formula & symmetry & functional & lowest plasma frequency [eV] \\
\hline
Zr2Ni3Zn & R-3m & ML-DFT (r2SCAN) & 3.66 \\
tetragonal Fe$_2$AuAl$_3$ & P4/mmm, no. 123 & ML-DFT (r2SCAN) & 2.58 \\
CeOsSi & P4/nmm & ML-DFT (r2SCAN) & 2.11 \\
rhombohedral La$_6$CoIr$_2$Pd & R3, no. 146 & ML-DFT (r2SCAN) & 2.15 \\
tetragonal Y$_2$MgMn$_3$Fe$_3$Si$_6$ & I$\bar{4}$m2, no. 119 & ML-DFT (r2SCAN) & 1.75 \\
tetragonal AlCuAg$_4$Au$_2$ & I$\bar{4}$, no. 82 & ML-DFT (r2SCAN) & 6.71 \\
ScMgAl2 & Cmcm & ML-DFT (r2SCAN) & 3.91 \\
triclinic TiNbGaC & P1, no. 1 & ML-DFT (r2SCAN) & 2.32 \\
tetragonal HfPd$_2$Ge$_2$ & P4/nmm, no. 129 & ML-DFT (r2SCAN) & 3.51 \\
hexagonal ZrPdSn & P$\bar{6}$2m, no. 189 & ML-DFT (r2SCAN) & 1.20 \\
orthorhombic Pt$_5$Cu$_2$Sb & Pbam, no. 55 & ML-DFT (r2SCAN) & 3.17 \\
hexagonal Ba$_5$Pd$_5$Sn & P$\bar{6}$m2, no. 187 & ML-DFT (r2SCAN) & 1.53 \\
ZnAl3 & P63/mmc & ML-DFT (r2SCAN) & 9.19 \\
monoclinic Y$_4$PTe$_2$Se & P2/m, no. 10 & ML-r²SCAN+rVV10 & 2.29 \\
orthorhombic Mg$_{14}$Zn$_2$SiAg$_3$Au$_2$ & Cmmm, no. 65 & ML-DFT (r2SCAN) & 4.37 \\
tetragonal Y$_4$Lu$_6$NbSbTe$_{10}$ & P$\bar{4}$m2, no. 115 & ML-DFT (r2SCAN) & 1.84 \\